| crystal | symmetry | theory | heat of formation [eV/atom] |
|---|---|---|---|
| PbBa4O6 | R-3c | ML-r²SCAN | -2.4 |
| AgPt5S8 | F-43m | ML-r²SCAN | -0.3 |
| Pt3Cu2K | P4/mmm | ML-r²SCAN | -0.1 |
| TaMnAl2Si9Ni | Pc | ML-r²SCAN | -0.1 |
| In2Be3O4 | P63/mmc | ML-r2SCAN+rVV10 | -2.2 |
| Ga3As11 | Cm | ML-r²SCAN | -0.2 |
| Co2Cu6Mn5Ba3O24 | Cm | ML-r²SCAN | -1.6 |
| GaInPd6Ba2 | R-3m | ML-r²SCAN | -0.6 |